P6_3/mmc Zr (0001) grown on P6/mmm YCo5 (0001) by ML-r2SCAN+rVV10 (remark: this method failed a lab check) => work of separation 4.82 J/m²
P-4m2 InGaP2 (112) [zincblende (110)] grown on P2_1/m Bi2In4S9 (101), coincidence cell 3 by ML-r2SCAN+rVV10 (remark: this method failed a lab check) => work of separation 0.55 J/m²
Fm-3m CaO (100) grown on P-6m2 WC (10-10) by ML-r2SCAN+rVV10 (remark: this method failed a lab check) => work of separation 0.69 J/m²
P63/mmc Zn(0001) on Fm-3m Cs2Se(111) by ML-r2SCAN+rVV10 (remark: this method failed a lab check) => work of separation 0.37 J/m²
Fm-3m NaBr (110) grown on Pm-3m KMgH3 (110) by ML-r2SCAN+rVV10 (remark: this method failed a lab check) => work of separation 0.58 J/m²
Fm-3m RbF (100) grown on P6_3/mmc BN (0001) by ML-r2SCAN+rVV10 (remark: this method failed a lab check) => work of separation 0.25 J/m²
Pmn2_1 Ag3PS4 (010) grown on Pbam Ca2SnO4 (010) by ML-r2SCAN+rVV10 (remark: this method failed a lab check) => work of separation 0.92 J/m²
Pnnm NiSb2(101) on C2/m Sc2Si2O7(110) by ML-r2SCAN+rVV10 (remark: this method failed a lab check) => work of separation 0.39 J/m²
R-3m Sb (0001) grown on Fd-3m MgSc2S4 (110) by ML-r2SCAN+rVV10 (remark: this method failed a lab check) => work of separation 0.32 J/m²
Fm-3m CaF2 (110) grown on Pn-3m Cu2O (110) by ML-r2SCAN+rVV10 (remark: this method failed a lab check) => work of separation 1.05 J/m²
P6/mmm AlB2 (0001) grown on F-43m AlP (110) by ML-r2SCAN+rVV10 (remark: this method failed a lab check) => work of separation 1.34 J/m²
P2_1/c MoO2 (010) grown on P6_3/mmc Zr (0001) by ML-r2SCAN+rVV10 (remark: this method failed a lab check) => work of separation 4.12 J/m²